Surrogate-model predictions

Formula, System, Method, Binding energy (positive if they attract) (Fermi level at mid-gap) [eV]
sinoite (Si2N2O), nearest-neighbor pair of Mg replacing a Si atom and substitutional F on the O sublattice, estimated HSE06, 3